Ba2ScAlS5 [Cmc21], V on Ba's site
functional: ML-r2SCAN, against HSE06's band edges
ionization energy of the deepest defect level, measured from the nearer band edge: 1.06 eV